Estimates, from a fitted model

Columns: ML-estimated band gap [eV]; ML-estimated static relative permittivity
ScAu(SbSe3)2 (P-31c) | 0.87, 34.6
Na4Ge0.05Sn0.95Se4 | 2.21, 9.1
Gd3CoCl12 | 3.88, 7.0
Cs2Sn0.9In0.1I5.89 | 1.21, 8.2
Cu8Fe2O21N4 (C2/m) | 2.15, 9.8
Ga2Te2Se0.8S0.2 | 1.37, 12.1
TaCu0.85Ag0.15S3 | 1.00, 23.2
Sr6Yb2Ti4O17 | 3.54, 54
Zr12H2O25 | 5.03, 22.2
Sr2Ba2Cl6O | 6.40, 8.6
Ru3BiCdSe2Br10 | 1.22, 9.7
Ba0.03Sr0.97ScCuS3 | 2.19, 15.9
Sn9TiO20 | 3.91, 15.6
PbAgCrSe3 | 0.52, 35.5
KGeIO6 | 3.96, 7.0
CeCClO2 | 3.35, 9.4